Values estimated by a neural network for possibly hypothetical materials (not first-principles results):

We ran ML-r²SCAN on trigonal BaZn11Pd (P-3m1, #164) and found that its negative of the ratio of the real to the imaginary part of the permittivity at 633 nm is 0.6. We ran ML-r2SCAN+rVV10 on rhombohedral BaTi4S8 (R-3m, #166) and found that its negative of the ratio of the real to the imaginary part of the permittivity at 633 nm is 0.0. We ran ML-r²SCAN on cubic Y7Ga (Fm-3m, #225) and found that its negative of the ratio of the real to the imaginary part of the permittivity at 633 nm is 0.5. When Ca12CuNi9Ge2Pd10 (P4mm) is calculated with ML-r²SCAN, the negative of the ratio of the real to the imaginary part of the permittivity at 633 nm is 0.4. We ran ML-r2SCAN+rVV10 on orthorhombic SmCoGa4 (Cmcm, #63) and found that its negative of the ratio of the real to the imaginary part of the permittivity at 633 nm is 0.0. We ran ML-r²SCAN on La15Zn4Ga10Cu5Sn2 (Pnnm) and found that its negative of the ratio of the real to the imaginary part of the permittivity at 633 nm is 0.0. We ran ML-r²SCAN on orthorhombic BaPtCd2 (Cmcm, #63) and found that its negative of the ratio of the real to the imaginary part of the permittivity at 633 nm is 0.3. When hexagonal HoCuIn (P-62m, #189) is calculated with ML-r²SCAN, the negative of the ratio of the real to the imaginary part of the permittivity at 633 nm is 0.1.